Surrogate-model predictions for real and hypothetical materials (not calculations).

ML-DFT-r2SCAN gives glassy Fe₃₉Ta₂₄Co₂₃B₁₄ (remark: a learned potential made the glass) a density of 11.03 g/cm³.
ML-r2SCAN+rVV10 gives Ge₂₁Te₅₅S₂₄ glass (remark: a learned potential made the glass) a density of 4.70 g/cm³.
ML-DFT-r2SCAN predicts that glassy Fe₅₂Zr₁₁B₃₇ (remark: a learned potential made the glass) has a density of 6.83 g/cm³.
ML-r2SCAN+rVV10 predicts that amorphous In59Nb33Y8 oxide (remark: a learned potential made the glass) has a density of 6.02 g/cm³.
ML-r2SCAN+rVV10 gives Sn₁₄Ge₃₅S₅₁ glass (remark: a learned potential made the glass) a density of 3.98 g/cm³.
ML-r2SCAN+rVV10 gives Ge₁₅As₇₉Se₆ glass (remark: a learned potential made the glass) a density of 4.83 g/cm³.
ML-r2SCAN+rVV10 predicts that amorphous Ga81Sn19 oxide (remark: a learned potential made the glass) has a density of 5.62 g/cm³.
ML-r2SCAN+rVV10 gives amorphous Ta31Ag18S51 (remark: a learned potential made the glass) a density of 8.43 g/cm³.
ML-DFT-r2SCAN gives glassy Ti₆₈Ni₂₃Zr₉ (remark: a learned potential made the glass) a density of 5.63 g/cm³.
ML-r2SCAN+rVV10 predicts that Ga₁₉Te₇₈S₃ glass (remark: a learned potential made the glass) has a density of 5.46 g/cm³.
ML-r2SCAN+rVV10 gives As₄₆Sb₁₁Te₄₃ glass (remark: a learned potential made the glass) a density of 5.45 g/cm³.
ML-r2SCAN+rVV10 gives amorphous Ti80Hf20 oxide (remark: a learned potential made the glass) a density of 5.16 g/cm³.